formula & symmetry & case & theory & remark & result \\
\hline
interface of GaAs with Al0.125Ga0.875As0.1875P0.8125, coherently strained to (001)-oriented AlAs & - & - & ML-HSE06 + SOC & this method failed a lab check & valence band offset of the first layer with respect to the second layer 0.28 eV \\
ordered LaIn2.5Ga0.5 & Amm2 & - & ML-r²SCAN & - & direction-averaged coefficient of linear thermal expansion (CLTE) at room temperature 16.7 ×10⁻⁶ K⁻¹ \\
La2ZnSn & P21/m & - & ML-PBEsol & - & resistivity ρ at 300 K 137 uOhm cm \\
CuSnCl6 & P-1 & (100) surface, from the bulk band edges & ML-HSE06 & - & VBM depth below vacuum 8.62 eV \\
Ba2Al5Ga5Bi8 & Imma & - & ML-r²SCAN & - & compression modulus 40.2 GPa \\
Hf5B3 & I4/mcm & (213) surface & an ML model of the study of adsorption in HSE06 (starting from r2SCAN's structures) & - & adsorption energy E_ads of H at the HSE06 level -1.37 eV \\
VRu3 & P-6m2 & - & ML-r²SCAN & - & estimated E_gap 0.00 eV \\
H-terminated diamond (001) contacted by BeAu & - & - & ML-r2SCAN with HSE06 band edges & this method failed a lab check & n-type SBH 4.91 eV \\
La2MgSnTe6 & C2/m & - & ML-r2SCAN+rVV10 & - & compression modulus 38.2 GPa \\
In2ThSe4 & P-3m1 & - & ML-r²SCAN & - & modulus of rigidity (G) 10.0 GPa \\
Ag2Mg2SeO6 & C2/m & (010) surface, from the bulk band edges & ML-HSE06 & - & VBM depth below vacuum 5.30 eV \\
Td-WTe2/1L MoSi2N4 contact & - & - & ML-r2SCAN+rVV10 & - & unrelaxed work of separation W_sep 0.26 J/m² \\
ZnSbO2Br & Cmc21 & - & ML-r2SCAN+rVV10 & - & average electron effective mass 0.64 mₑ \\
ScGaSiO5 & P21/c & - & ML-GW (G0W0@r2SCAN) & - & estimated E_gap 7.13 eV \\
amorphous Fe41Nb27Si25P7 & - & - & ML-r²SCAN & a learned potential made the glass & formation energy relative to the pure elements -0.24 eV atom⁻¹ \\
LaScO3 (100) with an Y (0001) overlayer & - & - & ML-r2SCAN+rVV10 with HSE06 band edges & - & n-type SBH 1.21 eV \\
Ba6Au3O & Cmc21 & (001) surface & ML-r²SCAN & - & specific surface energy 0.34 J/m² \\
Mn4Cu2Ga2N & P4/mmm & - & ML-r²SCAN & - & compression modulus 111 GPa \\
Cs4CuPd2AuI10 & P-42m & - & ML-r²SCAN & - & enthalpy of formation -0.91 eV atom⁻¹ \\
LaPt2Pd4Zn & R-3m & - & ML-r²SCAN & - & plasma energy ħω_p 3.27 eV \\
Al4Ni9Ru5Pt6 & P1 & - & ML-r²SCAN & - & enthalpy of formation -0.30 eV atom⁻¹ \\
cubic KBr (100)/rhombohedral CaUO4 (01-12) interface & - & - & ML-r2SCAN+rVV10 with HSE06 band edges & - & valence band offset of the film with respect to the substrate 0.33 eV \\
AlGaAs2 (001) contacted by LaCu2 & - & - & ML-r2SCAN with HSE06 band edges & this method failed a lab check & n-type SBH 0.54 eV \\
Li(110) on YF3(010) (β-YF3 structure) & - & - & ML-r2SCAN+rVV10 & this method failed a lab check & interface separation energy 0.47 J/m² \\
Ac2Pd7 & R-3m & paired Ac-on-Pd and Pd-on-Ac antisites, charge: 0 & ML-r²SCAN & - & energy required to interchange two atoms on nearby lattice sites 2.69 eV \\
Hf (10-10)/1L MoTe2 contact & - & - & ML-r2SCAN+rVV10 & - & unrelaxed work of separation W_sep 1.74 J/m² \\
α-Ga2O3 (0001) contacted by TaSi2 & - & - & ML-r2SCAN with HSE06 band edges & this method failed a lab check & n-type SBH 0.58 eV \\
LiCrTiO4 & Imma & - & ML-r²SCAN & - & estimated E_gap 1.77 eV \\
Er2Mn8Co4B11 & P42/n & - & ML-r²SCAN & - & enthalpy of formation -0.43 eV atom⁻¹ \\
SrAl2Se4 & I-4 & - & ML-r2SCAN+rVV10 & - & compression modulus 34.4 GPa \\
In0.625Al0.375As0.625P0.375/GaAs0.75Sb0.25 on GaAs(001) & - & - & ML-HSE06 + SOC & this method failed a lab check & conduction band offset of the second layer with respect to the first layer -0.07 eV \\
melt-quenched amorphous Al39.2Si5.9O23.6N31.3 & - & - & ML-r2SCAN with HSE06's shift & a learned potential made the glass; this method failed a lab check & estimated E_Tauc 4.34 eV \\